{"compound": "Ni4NbHf3N5", "space_group": "R-3m, #166", "method": "ML-r2SCAN", "phonon-limited resistivity at 300 K [μΩ cm]": 54}
{"compound": "Sn4Ga5In", "space_group": "P4/mmm, #123", "method": "ML-r2SCAN", "phonon-limited resistivity at 300 K [μΩ cm]": 13.2}
{"compound": "Au6ScLi", "space_group": "Fm-3m, #225", "method": "ML-r2SCAN", "phonon-limited resistivity at 300 K [μΩ cm]": 15.1}
{"compound": "VNi2Bi", "space_group": "Cmcm", "method": "ML-PBEsol+SOC", "phonon-limited resistivity at 300 K [μΩ cm]": 80}
{"compound": "V5Sc2C4N3", "space_group": "R-3m, #166", "method": "ML-PBEsol", "phonon-limited resistivity at 300 K [μΩ cm]": 67}
{"compound": "Hf4MgAl3Co16", "space_group": "Pmm2", "method": "ML-r2SCAN", "phonon-limited resistivity at 300 K [μΩ cm]": 72}
{"compound": "Ni2SrP2", "space_group": "I4/mmm, #139", "method": "ML-r2SCAN", "phonon-limited resistivity at 300 K [μΩ cm]": 28.7}
{"compound": "Ir2O", "space_group": "P2/m, #10", "method": "ML-r2SCAN", "phonon-limited resistivity at 300 K [μΩ cm]": 12.6}
{"compound": "PtBi3Fe2", "space_group": "I4/mmm, #139", "method": "ML-r2SCAN", "phonon-limited resistivity at 300 K [μΩ cm]": 48}
{"compound": "Ta4Sn6Te3W2", "space_group": "P-1", "method": "ML-PBEsol", "phonon-limited resistivity at 300 K [μΩ cm]": 99}
{"compound": "SrCuVTe3", "space_group": "P21/m", "method": "ML-PBEsol+SOC", "phonon-limited resistivity at 300 K [μΩ cm]": 155}
{"compound": "La2RuSn6", "space_group": "Cmmm", "method": "ML-r2SCAN", "phonon-limited resistivity at 300 K [μΩ cm]": 42.4}
{"compound": "Zn23Gd6", "space_group": "Fm-3m, #225", "method": "ML-PBEsol", "phonon-limited resistivity at 300 K [μΩ cm]": 62}
{"compound": "InMgSc", "space_group": "P-62m, #189", "method": "ML-r2SCAN", "phonon-limited resistivity at 300 K [μΩ cm]": 36.6}
{"compound": "RuZr", "space_group": "Cmcm, #63", "method": "ML-PBEsol+SOC", "phonon-limited resistivity at 300 K [μΩ cm]": 18.9}
{"compound": "SnIr2Ge2", "space_group": "P4/mbm, #127", "method": "ML-r2SCAN", "phonon-limited resistivity at 300 K [μΩ cm]": 35.7}
{"compound": "MoSnZn2Al2La", "space_group": "P4, #75", "method": "ML-r2SCAN", "phonon-limited resistivity at 300 K [μΩ cm]": 36.8}
{"compound": "Ti2CrGe2", "space_group": "P4/mbm", "method": "ML-r2SCAN", "phonon-limited resistivity at 300 K [μΩ cm]": 61}
{"compound": "SnTlY", "space_group": "Cmcm, #63", "method": "ML-PBEsol+SOC", "phonon-limited resistivity at 300 K [μΩ cm]": 27.8}
{"compound": "SrMnIrP2", "space_group": "I-4m2", "method": "ML-PBEsol", "phonon-limited resistivity at 300 K [μΩ cm]": 74}
{"compound": "Al3Cu12Si4", "space_group": "Cm, #8", "method": "ML-r2SCAN", "phonon-limited resistivity at 300 K [μΩ cm]": 13.8}
{"compound": "Sc6InGa", "space_group": "Pmmn", "method": "ML-PBEsol+SOC", "phonon-limited resistivity at 300 K [μΩ cm]": 92}
{"compound": "Ga2Au2Ba", "space_group": "I4/mmm, #139", "method": "ML-r2SCAN", "phonon-limited resistivity at 300 K [μΩ cm]": 40.4}
{"compound": "Ga2Ba3Si2", "space_group": "Fm-3m, #225", "method": "ML-r2SCAN", "phonon-limited resistivity at 300 K [μΩ cm]": 112}
{"compound": "Rh2Y3Ge7", "space_group": "Cmmm, #65", "method": "ML-r2SCAN", "phonon-limited resistivity at 300 K [μΩ cm]": 46.3}
{"compound": "Bi3Ca5Sb2", "space_group": "C2/c, #15", "method": "ML-r2SCAN", "phonon-limited resistivity at 300 K [μΩ cm]": 102}
{"compound": "Cd3Sn2As4Pd21", "space_group": "Pmmm, #47", "method": "ML-r2SCAN", "phonon-limited resistivity at 300 K [μΩ cm]": 27.8}
{"compound": "Er2Rh3Ti", "space_group": "R-3m", "method": "ML-r2SCAN", "phonon-limited resistivity at 300 K [μΩ cm]": 24.6}
{"compound": "Al4CoFe", "space_group": "C2/m, #12", "method": "ML-r2SCAN", "phonon-limited resistivity at 300 K [μΩ cm]": 20.9}
{"compound": "ScTiSn3Pd3", "space_group": "R32", "method": "ML-r2SCAN", "phonon-limited resistivity at 300 K [μΩ cm]": 53}
{"compound": "TaSc2", "space_group": "Pmmm, #47", "method": "ML-r2SCAN", "phonon-limited resistivity at 300 K [μΩ cm]": 108}
{"compound": "V6OF2", "space_group": "Pnnm, #58", "method": "ML-PBEsol", "phonon-limited resistivity at 300 K [μΩ cm]": 96}